Crystal, Symmetry, System, Theory, Remark, Result
Al5 Mn1, R-3c, -, ML-DFT-r2SCAN, -, formation energy per atom -0.09 eV atom⁻¹
nickel dichloride (NiCl₂), R-3m, "chlorine diffusion via vacancies, ion charge: -1, path: the easiest", ML-HSE06 on a learned potential's paths, -, migration energy 1.10 eV
Li6BiSb, R-3m, at 300 K, ML-r2SCAN+rVV10, -, isotopically pure κph 2.79 W/m-K
amorphous Al₉Ge₈As₁₈Se₆₅ (at.%), -, -, ML-DFT-r2SCAN, a learned potential made the glass, DC dielectric constant 9.6
Ca2 Cl6 Hg1, C2/m, -, ML-r2SCAN+rVV10, -, hole effective mass mh* 2.01 m₀
Co4 Cu2 Mo6 Te15, P2₁/c, -, ML-r2SCAN+rVV10, -, free-carrier plasma frequency 0.86 eV
ML SnS₂ supported on Ti₂CCl₂, -, -, ML-r2SCAN+rVV10, -, unrelaxed work of separation W_sep 0.23 J m⁻²
Ag1 Al2 Sc4 Zn1, R-3m, -, ML-DFT-r2SCAN, -, K0 84 GPa
"Ge₀.₈₇₅Sn₀.₁₂₅/Si₀.₅₉₃₇₅Ge₀.₄₀₆₂₅ interface, strained to InP (001)", -, -, ML-HSE06+SOC, this method failed a lab check, barrier height for holes going from the first layer to the second layer 0.32 eV
Hf3 La4 O12, P-1, "Oᵢ, at the allowed chemical potentials that minimize its formation energy", ML-r2SCAN with HSE06 band edges, further charges may be stable, energy of defect formation with the Fermi level at the gap centre -0.21 eV
MnPdAu4, C2/m, "neutral Pd vacancy, Pd-rich", ML-DFT-r2SCAN, -, energy of formation 1.08 eV
Hf2 Ta1 W3, P-3m1, (10-10)-oriented surface, ML-DFT-r2SCAN, -, work function 3.79 eV